Output of a DFT surrogate for materials that may not exist:

ML-r2SCAN+rVV10 with HSE06 band edges gives monolayer h-BN on TiSe2 (remark: this method failed a lab check) an n-SBH of 3.99 eV.
ML-HSE06 predicts that As1 S1 Sm1 (Pnma) (remark: 4f levels left out) has an estimated VBM–CBM gap of 0.17 eV.